Estimates, from a fitted model

# ML-estimated band gap energy [eV]; ML-estimated bulk modulus [GPa]; ML-estimated total thermal conductivity [W/(m K)]; ML-estimated Debye temperature θ_D [kelvins]; ML-estimated formation enthalpy [eV/atom]
Ba3Ta2Zn0.92Co0.08O9 (P-3m1), 3.74 146 2.38 360 -3.15
InHg4As4.5Br1.5, 1.26 33.0 0.65 152 -0.21
BiOBr0.7I0.3, 1.98 41.8 0.87 159 -1.13
As3BFe2O12, 3.07 67 4.63 434 -1.66
Ba2MnO4 (P-42_1c), 1.49 86 1.48 336 -2.68
Ag6OPS5, 1.85 44.7 0.288 173 -0.33
Zr0.95Sn0.05O2, 5.36 182 5.8 568 -3.73
Be0.94Hg0.06S, 3.68 98 13.8 553 -1.13
KP3Si3, 2.02 32.5 6.0 350 -0.44
YSb2O4Cl0.97F0.03, 2.46 73 2.10 343 -2.27
Sm3Si0.54Ge1.46ClO8, 5.15 120 2.06 399 -3.14
BiCsHgTe3, 0.78 16.8 0.303 111 -0.49
Ga0.91Al0.09As0.134Sb0.866, 0.80 60 6.9 279 -0.24
FeGa2.82Al0.18, 0.40 100 4.65 400 -0.21
H8I2N2O2Sn16, 1.07 30.1 1.66 166 -0.21
CsFeCl2.4Br0.6, 3.05 18.9 0.76 169 -1.62